Estimates, from a fitted model

For each compound: ML-estimated band-gap energy [eV]; ML-estimated total thermal conductivity [W/(cm K)]; ML-estimated hardness [GPa]; ML-estimated melting point [K]; ML-estimated Debye temperature [K]
Rb2PtBr6 (rubidium hexabromoplatinate(IV)) is 1.81 0.0065 0.9 797 124
K2Ti0.9Si0.1Cu2S4 is 2.09 0.013 2.8 1261 283
La2CoZrO6 (P2_1/c) is 2.28 0.025 8 2241 441
SiP3O is 2.21 0.08 6.9 1015 385
In1.7Cu0.42Se2.58 is 1.08 0.024 2.0 1224 200
MnO0.93H0.07 is 3.77 0.061 4.8 1897 502
LiMn2Cu3O6 is 1.04 0.031 6.1 1383 418
Ag3Te6In2Ga is 1.08 0.011 1.5 1009 165
Pb0.03Hg2.97Te3SO12 is 3.60 0.008 2.2 876 198
K3AgS13 (P2/c) is 2.25 0.009 0.9 589 196
SrInSbO is 1.15 0.021 3.2 1342 233
In0.2Al0.9As0.8P0.1 is 1.94 0.061 4.9 1488 344
LiZr0.4Ge1.6N3 is 3.76 0.064 12 1629 586
Li0.8Ag0.2SbTe2 is 0.51 0.0075 0.77 843 193
RbHgAsSe3 is 1.83 0.0043 0.76 727 134
Cu2H13C5I3N2 is 2.23 0.013 1.5 508 201
Ba4Ga4GeTe12 is 0.93 0.0063 1.8 1134 164
KBaSbTe3 is 1.11 0.0058 1.0 994 143
NiC2Cl2O4 is 3.82 0.039 2.8 727 309
Nd2Sc4HgSe4S6 is 1.59 0.013 3.0 1598 266
RbDyZnSe3 is 2.49 0.012 1.7 1451 190
Ge0.21Pb0.79Se0.9S0.1 is 0.56 0.0050 0.80 1013 168
VAg3S4 is 1.28 0.008 1.3 1043 178
K2SnI1.61Br4.39 is 2.06 0.0049 0.61 685 124
K2Gd2S9Sb2 (C2/m) is 1.94 0.010 1.6 1074 217
K3Ti2SiSe11 is 1.42 0.0074 1.3 897 181
MgEu2Se4 is 1.54 0.017 2.1 1514 204
Hg7.35Cd0.15As4Br6 is 1.71 0.0041 0.75 598 129
Eu1.88Ta6As9O32 is 2.80 0.023 5.3 1315 323
InAg1.75Sb5.75Se10.34S0.66 is 1.04 0.0052 1.0 809 173
RbCr2KO7 is 2.34 0.014 1.7 723 234
Zn0.3Ga0.6P0.7S0.4 is 2.19 0.079 6.5 1475 375